Surrogate-model predictions

When TiAl(101) on top of InTaO4(−111) is calculated with ML-predicted r2SCAN+rVV10 (remark: this method failed a lab check: a work of adhesion's change between two substrates), the ideal work of separation is 2.2 J/m2. We ran ML-predicted r2SCAN+rVV10 on the TiSi2(001) [Fddd]/cubic Na(110) interface and found that its ideal work of separation is 1 J/m2. We ran ML-predicted r2SCAN+rVV10 on P63/mmc NbSe2(0001) on Immm Nb3B4(001) and found that its ideal work of separation is 2.6 J/m2. We ran ML-predicted r2SCAN+rVV10 on the rhombohedral LiCoO2(10-14)/cubic ZnS(100) interface and found that its ideal work of separation is 1 J/m2. We ran ML-predicted r2SCAN+rVV10 on P4/mmm CoPt(100) on F-43m Li2AgSb(110) (remark: this method failed a lab check: work of separation) and found that its ideal work of separation is 2.6 J/m2. We ran ML-predicted r2SCAN+rVV10 on the rhombohedral NaHoS2(0001)/rhombohedral KPrTe2(0001) interface and found that its ideal work of separation is 0.8 J/m2. When the orthorhombic CoB(001)/rhombohedral MgAl2Se4(0001) interface is calculated with ML-predicted r2SCAN+rVV10 (remark: this method failed a lab check: work of separation), the ideal work of separation is 0.5 J/m2. We ran ML-predicted r2SCAN+rVV10 on Fd-3m ScNi2(110) on P63/mmc PtSn(10-10) and found that its ideal work of separation is 2.9 J/m2. When the hexagonal TaGe2(0001)/trigonal AlPO4(0001) interface is calculated with ML-predicted r2SCAN+rVV10 (remark: this method failed a lab check: work of separation), the ideal work of separation is 1.8 J/m2. When the cubic Au(100)/cubic IrP3(100) interface is calculated with ML-predicted r2SCAN+rVV10 (remark: this method failed a lab check: work of separation), the ideal work of separation is 1.8 J/m2. We ran ML-predicted r2SCAN+rVV10 on Tl(0001) on TaN-ended Ta2N(10−11) (ε-Fe2N structure) (remark: this method has passed no lab check, and failed one on pairs that react) and found that its ideal work of separation is 1.4 J/m2. We ran ML-predicted r2SCAN+rVV10 on the trigonal CaCd2Sb2(0001)/rhombohedral Th3N4(0001) interface and found that its ideal work of separation is 0.9 J/m2. We ran ML-predicted r2SCAN+rVV10 on Fd-3m LiGa(111) on Fm-3m Co2MnSn(111) and found that its ideal work of separation is 2.8 J/m2. When I41/amd Sn(110) on P63mc CdSe(10-10) is calculated with ML-predicted r2SCAN+rVV10 (remark: this method failed a lab check: work of separation), the ideal work of separation is 0.6 J/m2. When the cubic Fe(110)/trigonal Ta2N(10-10) interface is calculated with ML-predicted r2SCAN+rVV10, the ideal work of separation is 4 J/m2. We ran ML-predicted r2SCAN+rVV10 on the rhombohedral HgIn(01-12)/cubic Mo3Si(100) interface and found that its ideal work of separation is 2.4 J/m2. We ran ML-predicted r2SCAN+rVV10 on C2/m CuAl(001) on Pnma CaSnO3(010) (remark: this method failed a lab check: work of separation) and found that its ideal work of separation is 2.3 J/m2. When Sn(100) on MoC(10−10) (tungsten carbide structure) is calculated with ML-predicted r2SCAN+rVV10 (remark: this method has passed no lab check, and failed one on pairs that react), the ideal work of separation is 2 J/m2. We ran ML-predicted r2SCAN+rVV10 on the tetragonal Fe2B(101)/trigonal CaZn2As2(10-11) interface (remark: this method failed a lab check: work of separation) and found that its ideal work of separation is 1.6 J/m2. When the cubic YMg(100)/tetragonal Nb3Si2(111) interface is calculated with ML-predicted r2SCAN+rVV10, the ideal work of separation is 2.9 J/m2. We ran ML-predicted r2SCAN+rVV10 on the cubic PrPt2(100)/monoclinic ZnAs2(100) interface (remark: this method failed a lab check: work of separation) and found that its ideal work of separation is 2 J/m2. When Cmcm LaRh(010) on Pm-3m TbHg(100) is calculated with ML-predicted r2SCAN+rVV10, the ideal work of separation is 2 J/m2. When the tetragonal V5Si3(101)/tetragonal Ir3Si(101) interface is calculated with ML-predicted r2SCAN+rVV10, the ideal work of separation is 5.1 J/m2. When Pt(111) on LiAlO2(100) (γ-LiAlO2 structure) is calculated with ML-predicted r2SCAN+rVV10 (remark: this method failed a lab check: a work of adhesion's change between two substrates), the ideal work of separation is 0.7 J/m2.